Estimates, from a fitted model

Columns: ML-estimated Knoop hardness [gigapascals]; ML-estimated volume modulus [GPa]
B$_6$Ge | 22 126
W$_6$Pr | 8 221
SiRe2 | 13 294
La2HoTaO7 (Cmcm) | 7.7 138
PtPdCoFe | 2.2 202
Co$_{0.49}$V$_{1.51}$Zn$_{11}$ | 4.0 100
GaHo$_3$ | 1.9 53
IrInNb$_2$ | 5.3 199
Ga$_2$Al$_2$Na$_3$Ba$_3$P$_7$ | 4.3 44.6
TmP | 6.8 99
O$_7$Se$_3$Si$_2$Y$_4$ | 6.7 113
SnZr$_5$Hf$_3$C$_7$ | 13 193
Nb$_{3.9}$Co$_{0.1}$ | 1.4 177
Al$_3$As$_{14}$O$_5$ | 4.2 28.9
ErCoB4 | 19 209
Ti0.48Zr0.52Ga | 5.5 111
Ca$_9$O$_{21}$Sr$_3$Ta$_2$Te$_2$ | 5.4 93
Cu$_2$VK$_2$S$_4$ | 2.4 30.4
GePSe$_3$ | 1.6 28.0
Pt1.569Ir0.012Fe1.43Ni0.962Cu0.027 | 2.5 209
TbN$_2$ | 13 162
Y$_{0.01}$Mg$_{2.99}$P$_2$ | 3.9 61
La2HoNbS7 | 3.1 70
Al$_{1.5}$Cr$_{1.5}$B$_4$ | 16 200
Ti1.9Cr1.1 | 4.4 136
Ga$_5$Lu$_3$O$_{12}$ | 15 183
Rb6Ge2O7 | 1.9 38.0
Zr2As | 8 128
TiGe$_3$ | 4.5 113
Mg$_{0.69}$Pd$_{1.31}$ | 3.6 128
Zr0.74V0.26Ru | 7.8 203
Ag$_5$O$_3$ | 1.4 78